Estimates for ideal, clean interfaces

| Compound | Theory | Remark | Result |
|---|---|---|---|
| R32 Ni3Se2(01-12) on R-3m Sr2NI(10-14) | ML-estimated r2SCAN+rVV10 | this method failed a lab check: work of separation | work of separation per unit area 0.4 J/m^2 |
| cubic TaN(100)/antifluorite Ir2P(100) | ML-estimated r2SCAN+rVV10 | - | work of separation per unit area 4.7 J/m^2 |
| hexagonal close-packed Lu(0001)/hexagonal PbI2(0001) | ML-estimated r2SCAN+rVV10 | this method failed a lab check: work of separation | work of separation per unit area 1.2 J/m^2 |
| β-Co(100)/trigonal Li2ZrF6(10-11) | ML-estimated r2SCAN+rVV10 | this method failed a lab check: work of separation | work of separation per unit area 0.2 J/m^2 |
| orthorhombic ThSe2(100)/anti-K2NiF4-type Ca4P2O(001) | ML-estimated r2SCAN+rVV10 | - | work of separation per unit area 0.5 J/m^2 |
| body-centered cubic Mo(110)/hexagonal Hf5Ge3(0001) | ML-estimated r2SCAN+rVV10 | - | work of separation per unit area 4.1 J/m^2 |
| α-Ti3SiC2(0001)/trigonal SrZn2P2(10-11) | ML-estimated r2SCAN+rVV10 | this method failed a lab check: work of separation | work of separation per unit area 2.2 J/m^2 |
| rhombohedral As(0001)/orthorhombic Sc2Se3(001) | ML-estimated r2SCAN+rVV10 | this method failed a lab check: work of separation | work of separation per unit area 0.4 J/m^2 |
| B2 YbIn(111)/cubic ZnS(110) | ML-estimated r2SCAN+rVV10 | this method failed a lab check: work of separation | work of separation per unit area 1.2 J/m^2 |
| bct In(110)/rhombohedral Fe2O3(01-12) | ML-estimated r2SCAN+rVV10 | this method failed a lab check: work of separation | work of separation per unit area 0.9 J/m^2 |
| I-42d ZnSiAs2(110) on Pm-3m ScF3(110) | ML-estimated r2SCAN+rVV10 | - | work of separation per unit area 0.8 J/m^2 |
| Pt(111) on MgTiO3(0001) (ilmenite structure) | ML-estimated r2SCAN+rVV10 | this method failed a lab check: a work of adhesion's change between two substrates | interface separation energy 1 J/m^2 |
| CsCl-type YAg(110)/CrB-type TaB(010) | ML-estimated r2SCAN+rVV10 | - | work of separation per unit area 3.4 J/m^2 |
| hexagonal WN(10-10)/B2 YbIn(100) | ML-estimated r2SCAN+rVV10 | - | work of separation per unit area 2.2 J/m^2 |
| β-Li3Sb(111)/rhombohedral Bi2Te3(0001) | ML-estimated r2SCAN+rVV10 | - | work of separation per unit area 0.6 J/m^2 |
| cubic Ca(100)/rhombohedral Ni3Se2(10-11) | ML-estimated r2SCAN+rVV10 | - | work of separation per unit area 1.9 J/m^2 |
| La(111) on KTaO3(110) (cubic perovskite structure) | ML-estimated r2SCAN+rVV10 | this method failed a lab check: a work of adhesion's change between two substrates | interface separation energy 1.8 J/m^2 |
| P-3m1 SrMg2Sb2(0001) on I4/mmm Ca4As2O(101) | ML-estimated r2SCAN+rVV10 | - | work of separation per unit area 1.1 J/m^2 |
| fcc Cu(100)/tetragonal MnPd(001) | ML-estimated r2SCAN+rVV10 | - | work of separation per unit area 3 J/m^2 |
| hexagonal La(0001)/cubic antiperovskite Na3OCl(110) | ML-estimated r2SCAN+rVV10 | this method failed a lab check: work of separation | work of separation per unit area 1 J/m^2 |
| tetragonal BaTiO3(100)/rhombohedral NaInSe2(10-11) | ML-estimated r2SCAN+rVV10 | - | work of separation per unit area 0.8 J/m^2 |
| P4/mmm TiAlN2(001) [rock salt (100)] on P63/mmc Cr2AlC(10-10) | ML-estimated r2SCAN+rVV10 | - | work of separation per unit area 1.8 J/m^2 |
| B35 CoSn(10-10)/FeB-type ZrGe(110) | ML-estimated r2SCAN+rVV10 | - | work of separation per unit area 2.9 J/m^2 |
| Cmc21 BaMgF4(010) on P-43m Cu3TaTe4(100) | ML-estimated r2SCAN+rVV10 | - | work of separation per unit area 0.4 J/m^2 |